Properties predicted by machine learning for known or invented materials (not simulated directly)

- Bi2TeSe2 in R3m: ML-r2SCANh estimated band gap 1.21 eV
- PbSe(100) with a HoTl(100) overlayer: ML-r2SCAN+rVV10 with HSE06 band edges (remark: this method failed a lab check; 4f levels left out) Φ_Bn -0.06 eV
- Fm-3m NdSb(100) on I-42d CuGaS2(110): ML-r2SCAN+rVV10 (remark: this method failed a lab check) W_sep 0.62 J m-2
- YFe2B2C(103) slab in No. 139: ML-r²SCAN surface formation energy 1.95 J m-2
- Cr4GaC2S in P-6m2: ML-r²SCAN resistivity ρ at 300 K 61 μΩ cm
- In3ScN4(010) slab in No. 31: an ML model of the study of adsorption in HSE06 (starting from r2SCAN's structures) HSE06 ΔE_ads(O) 2.02 eV
- Zr5Mn3As2Pb5O22 in C2: ML-r2SCAN+U+rVV10 ΔE_f -2.45 eV per atom
- Gd3Y13O24 in No. 15: ML-r2SCANh estimated band gap 5.33 eV
- AgZnInTe3 in Cm, Sn on In's site: ML-HSE06 (remark: further charges may be stable) (+/0) defect level above the top of the valence band 0.72 eV
- Pa3SbN4 in No. 166: ML-r²SCAN estimated band gap 0.00 eV
- ScZr2Ti3N3 in No. 123: ML-r²SCAN K_0 176 GPa
- monolayer α-In2Se3 (tetrahedral In down) on a Mg(10-10) electrode: ML-r2SCAN+rVV10 W_ad (unrelaxed) 1.10 J m-2
- CaMg4Te5 in No. 71, temperature: 300 K: ML-r2SCAN+rVV10 isotopically pure lattice thermal conductivity 2.24 W/(m·K)
- Cs2AmCl6 in No. 139: ML-HSE06 estimated band gap 1.74 eV
- film of MnCoSi on AlN(0001): ML-r²SCAN interface energy per unit area 3.56 J m-2
- amorphous 56.2Y2O3-22.3La2O3-21.4SiO2 (mol%): ML-HSE06 (remark: a learned potential made the glass) estimated energy gap including band tails 5.03 eV